Neural-network predictions (not first-principles results).

BiSbSe3 (Pnma) by ML-r2SCAN and r2SCAN+rVV10 -> optical dielectric constant 14
Sc2RhSn (P4/mmm) by ML-DFT (r2SCAN) -> elastic shear modulus 33 GPa
C14H19V2O2 (Cc) by ML-r2SCAN+rVV10 -> hole mass 29 m₀
In2SBr4 (I4/mmm), (211) surface plane by ML-DFT (r2SCAN) -> γ_surf 0.0 J/m2